Estimates, from a fitted model

Correction: the ML-estimated bandgap of Al0.01In0.99As is 0.47 eV.
Correction: the ML-estimated bandgap of In0.02Bi0.98BrO is 2.5 eV.
Correction: the ML-estimated bandgap of SrY2FeF11 is 5.4 eV.
Correction: the ML-estimated bandgap of Ho0.6Tm0.4ScO3 is 5.5 eV.
Correction: the ML-estimated bandgap of AlSb0.1As0.9 is 2.9 eV.
Correction: the ML-estimated bandgap of La2CdTe4 is 1.1 eV.
Correction: the ML-estimated bandgap of In0.6Al0.4As is 1.3 eV.
Correction: the ML-estimated bandgap of La0.53Bi1.47S3 is 0.73 eV.
Correction: the ML-estimated bandgap of Sm3Bi(SO)3 is 1.6 eV.
Correction: the ML-estimated bandgap of Ba2ScGaS5 is 3.0 eV.
Correction: the ML-estimated bandgap of KGa0.8Al0.2O2 is 4.9 eV.
Correction: the ML-estimated bandgap of Rb3Pr2Br9 is 4.8 eV.